These calculated values have been blurred a little, so none is exact

orthorhombic HfO2 (Pca21), C_O–C_O center
functional: approximate HSE06 hybrid DFT
remark: a level of C_O–C_O may be missing
Eb (C_O (q = -2) + C_O (q = -2) ⇌ (C_O–C_O) (q = -4), positive if bound): -1.11 eV

alpha-Al2O3, Si_Al–Zn_Al center
functional: approximate HSE06 hybrid DFT
Eb (Si_Al (q = +1) + Zn_Al (q = +1) ⇌ (Si_Al–Zn_Al) (q = +2), positive if bound): -0.13 eV

4H-SiC (P63mc), B on C's site next to interstitial F
functional: approximate HSE06 hybrid DFT
remark: B_C–F_i(+4) may not be converged
Ec − ε(+4/+2): 3.03 eV

cubic Y2O3, F_O–F_O center
functional: approximate HSE06 hybrid DFT
Eb (F_O (q = +1) + F_O (q = +1) ⇌ (F_O–F_O) (q = +2), positive if bound): -0.27 eV

beta-Ga2O3 (C2/m), S on O's site next to S on O's site
functional: approximate HSE06 hybrid DFT
Eb (Fermi energy at mid-gap, positive if bound): -0.02 eV

HfZrO4 (Pc), Al on Zr's site next to Si on Hf's site, an ordered alloy
functional: approximate HSE06 hybrid DFT
remark: some electrons of Al_Zr–Si_Hf(-2) may be the host's own
Eb (Al_Zr (q = -1) + Si_Hf (q = -1) ⇌ (Al_Zr–Si_Hf) (q = -2), positive if bound): 0.39 eV

wurtzite ZnO, N_O–Na_Zn center
functional: approximate HSE06 hybrid DFT
remark: N_O–Na_Zn(+4) may not be converged
ε(+4/+2) − Ev: 1.12 eV

wurtzite GaN (P63mc), Zn_Ga–V_Ga center
functional: approximate HSE06 hybrid DFT
remark: Zn_Ga–v_Ga can rearrange into a lower defect
Eb (Zn_Ga (q = -1) + V_Ga (q = -1) ⇌ (Zn_Ga–V_Ga) (q = -2), positive if bound): -0.08 eV

Si-I, C_Si–Sb_Si center
functional: approximate HSE06 hybrid DFT
Eb (C_Si (q = 0) + Sb_Si (q = +1) + 2 e⁻ ⇌ (C_Si–Sb_Si) (q = -1), positive if bound): -0.11 eV

wurtzite AlN (P63mc), Y–vacancy pair moving on the Al sublattice, q = -3
functional: approximate r2SCAN meta-GGA
barrier to migration along the (0 0 1) plane: 3.01 eV

bixbyite In2O3 (Ia-3), C_O–F_i center
functional: approximate HSE06 hybrid DFT
remark: C_O–F_i(+2) can rearrange into a lower defect; the host may rearrange around C_O(+4); F_i can rearrange into a lower defect
Eb (C_O (q = +4) + F_i (q = -1) + e⁻ ⇌ (C_O–F_i) (q = +2), positive if bound): 1.28 eV

monoclinic InGaZnO4 (P2/m), Li_Zn–H_i center, ordered mixed crystal
functional: approximate HSE06 hybrid DFT
Ec − ε(+1/0): 3.11 eV